monoclinic C6H6AgNO3S [P21/c, #14]
functional: ML-DFT-HSE06
estimated band gap with spin-orbit coupling: 4.3 eV

HfTi5Ag2 [Cmc21]
functional: ML-DFT-r2SCAN
estimated band gap with spin-orbit coupling: 0.0 eV

triclinic Zn4Pt4NiMg [P-1, #2]
functional: ML-DFT-HSE06
estimated band gap with spin-orbit coupling: 0.0 eV

FrAtBr4 [C2/c]
functional: ML-r2SCAN+rVV10
estimated band gap with spin-orbit coupling: 1.9 eV

orthorhombic SrSb2O4 [Cmcm, #63]
functional: ML-r2SCAN+rVV10
estimated band gap with spin-orbit coupling: 1.7 eV

orthorhombic Sn8Ga4Ta4Zr2Ba3 [Pmmm, #47]
functional: ML-DFT-r2SCAN
estimated band gap with spin-orbit coupling: 0.0 eV

monoclinic Sn3Tl2Se6 [C2/m, #12]
functional: ML-r2SCAN+rVV10
estimated band gap with spin-orbit coupling: 0.0 eV

monoclinic NiTa2S6 [C2/m, #12]
functional: ML-DFT-HSE06
estimated band gap with spin-orbit coupling: 0.1 eV

trigonal Ni5Mg6O12 [P31, #144]
functional: ML-r2SCAN+U
estimated band gap with spin-orbit coupling: 0.8 eV

trigonal TcHg3F6 [P-31m, #162]
functional: ML-r2SCAN+rVV10
estimated band gap with spin-orbit coupling: 0.1 eV

triclinic CuRbI6 [P-1, #2]
functional: ML-r2SCAN+rVV10
estimated band gap with spin-orbit coupling: 0.6 eV

Sr2Ir3 [Cmce]
functional: ML-DFT-r2SCAN
estimated band gap with spin-orbit coupling: 0.0 eV

monoclinic BiCa2KCl8 [P2/m, #10]
functional: ML-r2SCAN+rVV10
estimated band gap with spin-orbit coupling: 3.2 eV

orthorhombic Ag5AsSe4 [Immm, #71]
functional: ML-DFT-r2SCAN
estimated band gap with spin-orbit coupling: 0.0 eV

orthorhombic AuIr2Yb6 [Immm, #71]
functional: ML-DFT-r2SCAN
estimated band gap with spin-orbit coupling: 0.0 eV

monoclinic Au3Ru9Ca [C2/m, #12]
functional: ML-DFT-r2SCAN
estimated band gap with spin-orbit coupling: 0.0 eV